Predictions of a model fitted to DFT for possibly hypothetical materials

an ML model of the study of adsorption in HSE06 (starting from r²SCAN's structures) predicts that the (10-10) ZrTi2N3 surface (No. 151) has an adsorption energy of CO by HSE06 of -1.5 eV.

ML-RPBE gives the (111) PdMn3 surface (No. 221) an adsorption energy of S by RPBE of -1.9 eV.

ML-r²SCAN gives the (31-1) Ti2V3N5 surface (No. 12) an adsorption energy of N by r2SCAN of 0.3 eV.

ML-RPBE gives the (11-21) YIrSn surface (No. 189) an adsorption energy of H by RPBE of -0.6 eV.

ML-r²SCAN gives the (100) Mo5N2 surface (No. 15) an adsorption energy of H by r2SCAN of -0.7 eV.

ML-RPBE gives the (100) Mn3Fe2Ge3Ir4 surface (No. 63) an adsorption energy of C by RPBE of 2.1 eV.

ML-RPBE predicts that the (131) Ra3Cu6Ni6Sb4As6 surface (No. 12) has an adsorption energy of N by RPBE of 0.9 eV.

ML-RPBE gives the (201) CaB2C2 surface (No. 127) an adsorption energy of CO by RPBE of -1.1 eV.

ML-RPBE predicts that the (001) surface of AlTh2GeTe2 (Immm) has an adsorption energy of H by RPBE of 0.3 eV.

ML-r²SCAN predicts that the (001) surface of Au3C (Pnma) has an adsorption energy of H by r2SCAN of 0.0 eV.

ML-r²SCAN predicts that the (111) NbAlCo4 surface (No. 216) has an adsorption energy of F by r2SCAN of -1.6 eV.

an ML model of the study of adsorption in HSE06 (starting from r²SCAN's structures) gives the (001) AgFe6Al5 surface (No. 71) an adsorption energy of S by HSE06 of -1.9 eV.

ML-r²SCAN predicts that the (-111) Ge3Se7 surface (No. 1) has an adsorption energy of H by r2SCAN of 0.2 eV.

ML-RPBE predicts that the (010) Zr2FeGe10 surface (No. 55) has an adsorption energy of CO by RPBE of -0.7 eV.

ML-BEEF-vdW, on RPBE's structures gives the (10-10) Zr5InSi3 surface (No. 176) an adsorption energy of OOH by BEEF-vdW of 1.6 eV.

an ML model of the study of adsorption in HSE06+D4 (starting from r²SCAN's structures) gives the (201) Ir2ZrSi surface (No. 62) an adsorption energy of O by HSE06+D4 of -1.4 eV.

ML-RPBE predicts that the (100) IrMg8Cu4 surface (No. 139) has an adsorption energy of O by RPBE of -1.5 eV.

ML-r²SCAN predicts that the (100) BaZn7Sn8Se24 surface (No. 107) has an adsorption energy of OH by r2SCAN of 0.3 eV.

ML-RPBE predicts that the (100) surface of RaLa2O4 (Pnma) has an adsorption energy of N by RPBE of 1.8 eV.

an ML model of the study of adsorption in HSE06+D4 (starting from r²SCAN's structures) gives the (110) surface of TiTh2Sb (I-4) an adsorption energy of C by HSE06+D4 of 0.8 eV.

an ML model of the study of adsorption in HSE06 (starting from r²SCAN's structures) gives the (10-10) surface of Li2BiAlO4 (P-3m1) an adsorption energy of O by HSE06 of 2.8 eV.

ML-RPBE gives the (131) ScTa2N3 surface (No. 12) an adsorption energy of H by RPBE of -0.4 eV.

an ML model of the study of adsorption in HSE06+D4 (starting from r²SCAN+rVV10's structures) gives the (111) GdIn2Sb surface (No. 123) an adsorption energy of O by HSE06+D4 of -0.6 eV.

ML-RPBE gives the (100) surface of SnS (Fm-3m) an adsorption energy of H by RPBE of 1.0 eV.